Estimated by a model fitted to DFT

With surrogate r2SCAN+rVV10, we obtain for P21/c Pd7Se2(001) on Pm-3m YMg(110) an ideal work of separation (W<sub>sep</sub>) of 3.65 J m-2.